Surrogate-model predictions

With estimated HSE06, we obtain for a nearest-neighbor pair of an extra, interstitial Cu atom and Si replacing an As atom in ZB GaAs a binding energy in the neutral charge state of 1.9 eV.
Calculations on Se in place of one O atom paired with a H interstitial in α-Al2O3 with ML-HSE06 yield a binding energy associated with Se_O(0) + H_i(+1) → Se_O–H_i(+1) of 0.54 eV.
Calculations on Lu at a site normally held by Ge as a nearest neighbour of the As-on-O substitution in rutile GeO2 with ML-predicted HSE06 yield a fixed-charge binding energy for As_O(+3) + Lu_Ge(-1) → As_O–Lu_Ge(+2) of 1.92 eV.
With ML-predicted HSE06, we obtain for a nearest-neighbor pair of interstitial iron and substitutional phosphorus on the silicon sublattice in 4H-SiC [P63mc] a complex binding energy for total charge 0 of 0.14 eV.
Calculations on a complex of one Ti atom in place of a host Ga atom and the O_N substitutional defect at nearest-neighbour separation in α-GaN with ML-estimated HSE06 yield a neutral complex dissociation energy of 0.24 eV.
Calculations on the first-neighbour pair formed by C at a site normally held by La and an empty La lattice site in hexagonal La2O3 [P-3m1] with estimated HSE06 yield a binding energy (positive if they attract) (between neutral defects) of 4.49 eV.
Calculations on Ca substituting for La paired with Ga at a La site in rhombohedral LaAlO3 with ML-HSE06 yield a binding energy of the neutral pair of 0.27 eV.
Calculations on the Li_Zn-Cu_i complex in wurtzite ZnO with surrogate HSE06 yield a binding energy for E_F pinned at the conduction band's bottom of 1.06 eV.
With estimated HSE06, we obtain for Te on O's site next to Y on Si's site in alpha-quartz SiO2 [P3221] a pair binding energy for a Fermi level at mid-gap of 0.97 eV.
Calculations on a nearest-neighbor pair of a Ni_i interstitial and Sc in place of one In atom in bixbyite In2O3 with estimated HSE06 yield a binding energy with pair and constituents neutral of 0.21 eV.
With ML-HSE06, we obtain for the first-neighbour pair formed by a single Br atom replacing N and substitutional S on the N site in β-Si3N4 a binding energy (positive if they attract) (Fermi level at the conduction band's bottom) of -0.24 eV.
Calculations on W substituting for Hf in the first coordination shell of substitutional Nb on the Hf site in monoclinic HfO2 [P21/c] with surrogate HSE06 yield a reaction energy gain for Nb_Hf(-1) + W_Hf(-1) → Nb_Hf–W_Hf(-2) of -0.12 eV.
With ML-predicted HSE06, we obtain for Ba on Si's site next to P on Si's site in Si2N2O [Cmc21] a E_B (neutral) of 4.85 eV.
Calculations on substitutional Ni on the In site as a nearest neighbour of the H_i defect in cubic InP [F-43m] with ML-HSE06 yield a binding energy (positive if they attract) (between neutral defects) of 2.07 eV.
With ML-estimated HSE06, we obtain for an interstitial Mn atom and Ti substituting for W side by side in 2H-WSe2 [P63/mmc] a binding energy (positive if they attract) (Ti_W(-2) + Mn_i(+2) → Ti_W–Mn_i(0)) of 1.92 eV.
With estimated HSE06, we obtain for Bi on Ge's site next to a vacancy of Si in SiGe, ordered as zinc blende (the real alloy is random) an energy lowering upon pairing, Bi_Ge(+1) + v_Si(-1) → Bi_Ge–v_Si(0) of 1.28 eV.